Calculated results with some random noise added

Crystal & Symmetry & System & Theory & Remark & Binding energy (positive if they attract) (Fermi level at the conduction band's bottom) [eV] \\
\hline
HfO2 & Pca21 & Al on Hf's site next to Ta on Hf's site & approximate HSE06 & some electrons of Al_Hf–Ta_Hf(-8) may be the host's own; Al_Hf–Ta_Hf(-8) may not be converged; some electrons of Ta_Hf(-5) may be the host's own; Ta_Hf(-5) may not be converged & 0.02 \\